Surrogate-model predictions

According to estimated r²SCAN+rVV10, titanium disilicide (010) (C54 structure) covered by lanthanum(111) (remark: this method has passed no lab check, and failed one on pairs that react) has a work of separation of 2.83 J/m².

According to estimated r²SCAN+rVV10, the cubic NdPt2(100)/hexagonal Nb2AlC(0001) interface has a work of separation of 4.17 J/m².

According to estimated r²SCAN+rVV10, the tetragonal Ir3Si(101)/tetragonal copper aluminum disulfide (103) interface (remark: this method failed a lab check: work of separation) has a work of separation of 2.1 J/m².

At the estimated r²SCAN+rVV10 level, the rhombohedral Ba3Nb2O8(0001)/hexagonal lithium niobite (0001) interface shows a work of separation of 1.52 J/m².

According to estimated r²SCAN+rVV10, the tetragonal Hf3Ge2(111)/cubic lithium bromide (100) interface (remark: this method failed a lab check: work of separation) has a work of separation of 0.61 J/m².

According to estimated r²SCAN+rVV10, the hexagonal yttrium diboride (11-20)/tetragonal pentavanadium trisilicide (110) interface has a work of separation of 3.5 J/m².

According to estimated r²SCAN+rVV10, the orthorhombic scandium monogermanide (111)/tetragonal BaAl2Te4(100) interface (remark: this method failed a lab check: work of separation) has a work of separation of 0.54 J/m².

According to estimated r²SCAN+rVV10, the tetragonal SrGa4(101)/cubic titanium nitride (100) interface has a work of separation of 1.13 J/m².

At the estimated r²SCAN+rVV10 level, the orthorhombic barium iodide (001)/trigonal calcium iodide (0001) interface shows a work of separation of 0.15 J/m².

At the estimated r²SCAN+rVV10 level, the hexagonal copper(II) sulfide (0001)/cubic gallium phosphide (110) interface (remark: this method failed a lab check: work of separation) shows a work of separation of 0.74 J/m².

At the estimated r²SCAN+rVV10 level, the cubic YPt3(110)/orthorhombic divanadium carbide (110) interface shows a work of separation of 5.68 J/m².

According to estimated r²SCAN+rVV10, the cubic Co2MnGa(110)/cubic BaMoO3(110) interface has a work of separation of 2.06 J/m².